Surrogate-model predictions

{"compound": "Pm-3m ZrRh3(100) on P41212 MgAs4(100)", "method": "estimated r²SCAN+rVV10", "remark": "this method failed a lab check: work of separation", "work of separation [J/m²]": 3.2}